ML estimates for known or invented materials (not first-principles results).

Q: What does ML-DFT (r2SCAN) give for amorphous Co56Zr44 oxide (remark: a learned potential made the glass)?
A: The εs is 19.1.

Task: estimate the ML-r2SCAN+rVV10 with HSE06 band edges result for P21/c SrBiO3(10-1) on I-42d CdGeAs2(101).
Answer: valence band offset ΔEv (positive if lower in CdGeAs2) -0.73 eV

Task: estimate the ML-DFT (r2SCAN) result for a (101)-oriented surface of CaWO3 in Pnma, No. 62.
Answer: surface energy per unit area 1.32 J m-2

Task: estimate the ML-DFT (r2SCAN) result for the (21-1) surface of Cu3Sb in P21/c.
Answer: WF 4.56 eV